Estimates, from a fitted model

# ML-estimated bandgap [eV]
TaPO | 1.00
NdCoO4 | 1.15
La0.97Bi1.03Te3 | 0.16
NdGaSiGeO7 | 5.45
CsPrTe4 | 0.95
Ca0.92Sr0.08Yb2O4 | 4.53
Pt0.97Pd0.03O2 | 1.32
trigonal CaPbTeO6 (P312, No. 149) | 2.88
CoP2S9 | 2.03
zinc(II) nitrate (Zn(NO3)2) | 4.50
La3MgGeN5 | 2.51
RbLaS3 | 2.72
K7PrMg9Te14 | 2.52
orthorhombic Ba2.25Sr0.75Dy2P4S16 (Pbcn, No. 60) | 3.28
La(AlS2)3 | 3.21
Nd0.05La0.95RbAg2S3 | 2.41
V0.84Mo0.16O2 | 0.75
Cs3NdP2O8 | 6.67
Zn0.95Mg0.05S | 3.65
Bi0.7Dy0.3VO4 | 2.61
Tl2IrBr6 | 1.32
Dy2MgS4 | 3.14
Rb2SeF6 | 4.92
SrB2H8 | 6.78
PdSbO3 | 1.93
Ba0.8Ca0.2SnN2 | 1.81
Zn2SiSnP4 | 1.93
NdAlTeS6 | 2.07
Sr2PrAsO6 | 4.30
LaCdBrO2 | 3.78
cesium tetrachloroaurate(III) (CsAuCl4) | 2.43
V3As1.96P0.04O9 | 0.98